Estimates for ideal, clean interfaces

CoS₂(100) (Pa-3)/CaHI(001) (P4/nmm) stack
functional: ML-r2SCAN+rVV10
remark: this method failed a lab check: work of separation
ideal work of separation (W_sep): 0.35 J/m^2

TbMg(100) (Pm-3m)/NdCd(100) (Pm-3m) stack
functional: ML-r2SCAN+rVV10
ideal work of separation (W_sep): 2.53 J/m^2

Na(110) (Im-3m)/InGaN₂(100) (Pmc2₁) [wurtzite (11-20)] stack
functional: ML-r2SCAN+rVV10
remark: this method failed a lab check: work of separation
ideal work of separation (W_sep): 1.2 J/m^2

Pt(110) (Fm-3m)/KYS₂(10-14) (R-3m) stack
functional: ML-r2SCAN+rVV10
remark: this method failed a lab check: work of separation
ideal work of separation (W_sep): 2.07 J/m^2

NiSb(10-10) (P6₃/mmc)/Ca₃BN₃(110) (P4/mmm) stack
functional: ML-r2SCAN+rVV10
remark: this method failed a lab check: work of separation
ideal work of separation (W_sep): 1.17 J/m^2

Rb₂S(111) (Fm-3m)/Li₃Sb(111) (Fm-3m) stack
functional: ML-r2SCAN+rVV10
ideal work of separation (W_sep): 0.46 J/m^2

GaSb(111)B (F-43m)/Li₃P(0001) (P6₃/mmc) stack
functional: ML-r2SCAN+rVV10
ideal work of separation (W_sep): 1.16 J/m^2

Ni₃P(110) (I-4)/NbN(100) (Fm-3m) stack
functional: ML-r2SCAN+rVV10
ideal work of separation (W_sep): 2.36 J/m^2

FeAs₂(010) (Pnnm)/KMgH₃(110) (Pm-3m) stack
functional: ML-r2SCAN+rVV10
ideal work of separation (W_sep): 1.01 J/m^2

Rh₂P(100) (Fm-3m)/ScPt(110) (Pm-3m) stack
functional: ML-r2SCAN+rVV10
ideal work of separation (W_sep): 3.93 J/m^2

P6/mmm AlB2(10-12) on Fm-3m ScSe(100)
functional: ML-r2SCAN+rVV10
ideal work of separation (W_sep): 1.9 J/m^2

P-4m2 Si3Ge(110) [diamond structure (100)] on F-43m ScNiSb(110)
functional: ML-r2SCAN+rVV10
ideal work of separation (W_sep): 1.85 J/m^2